- orthorhombic AlNa3P2 (Ibam): ML-DFT-r2SCAN mh* 1.23 mₑ
- tetragonal AuSr8Sb5 (I-4): ML-r2SCAN+rVV10 mh* 1.08 mₑ
- MgMnTl2SnTe5 (P-1): ML-r2SCAN+rVV10 mh* 0.56 mₑ
- orthorhombic TiBi3F13 (Cmcm): ML-DFT-r2SCAN mh* 1.88 mₑ
- triclinic LaSP2O8 (P-1): ML-r2SCAN+U mh* 11.0 mₑ
- C20H14CdO10 (P-1): ML-r2SCAN+rVV10 mh* 9.6 mₑ
- tetragonal Sn2LiCs4Br7Cl2 (I4/mmm): ML-r2SCAN+rVV10 mh* 0.196 mₑ
- triclinic AgTaO3 (silver tantalate) (P-1): ML-DFT-r2SCAN mh* 2.93 mₑ
- monoclinic MnMgCs2O4 (C2/m): ML-r2SCAN+U mh* 7.1 mₑ
- monoclinic CaLa3O13P3 (P21/m): ML-r2SCAN+U mh* 6.1 mₑ
- monoclinic ZrAg2Te3 (C2/m): ML-r2SCAN+rVV10 mh* 0.41 mₑ
- orthorhombic ZrCa2O4 (Pbam): ML-DFT-r2SCAN mh* 2.54 mₑ
- monoclinic Sn3In2S7 (P21/m): ML-DFT-r2SCAN mh* 0.69 mₑ
- monoclinic MnAs2F8 (C2/m): ML-r2SCAN+U+rVV10 mh* 9.9 mₑ
- SrMg2CoF8 (P-31m): ML-DFT-r2SCAN mh* 44 mₑ
- orthorhombic MoGd3O7 (Pnma): ML-DFT-r2SCAN mh* 4.9 mₑ
- monoclinic CrLaGeO5 (C2/c): ML-DFT-r2SCAN mh* 4.5 mₑ
- BaAl2Te3Se (P1): ML-r2SCAN+rVV10 mh* 0.80 mₑ
- orthorhombic BaNa2SiSe4 (Pccm): ML-r2SCAN+rVV10 mh* 1.13 mₑ
- rhombohedral BeHfGe2B2O9 (R3m): ML-DFT-r2SCAN mh* 3.5 mₑ
- tetragonal TlRbSe2 (I4/mcm): ML-r2SCAN+rVV10 mh* 1.14 mₑ
- triclinic Y7GeW8O32 (P1): ML-r2SCAN+U mh* 9.7 mₑ
- C23H12SiTe2 (C2): ML-r2SCAN+rVV10 mh* 4.5 mₑ
- monoclinic C2H6ClCuSe (P21/c): ML-r2SCAN+rVV10 mh* 8.0 mₑ
- monoclinic IrPdBa2O6 (C2/m): ML-DFT-r2SCAN mh* 4.3 mₑ
- orthorhombic MgCuRbS2 (Cmme): ML-r2SCAN+rVV10 mh* 1.29 mₑ
- rhombohedral Al3O7P (R-3): ML-r2SCAN+U mh* 5.7 mₑ
- tetragonal TcKRb2Te4 (I-4): ML-DFT-r2SCAN mh* 2.26 mₑ
- SrSn3Te4 (Pm): ML-r2SCAN+rVV10 mh* 0.220 mₑ
- triclinic Dy2I2BrClF2 (P-1): ML-r2SCAN+rVV10 mh* 1.31 mₑ
- Na3LaNp2Te6 (C2/m): ML-r2SCAN+rVV10 mh* 1.21 mₑ
- monoclinic YAgRbCl5 (C2/c): ML-r2SCAN+rVV10 mh* 4.2 mₑ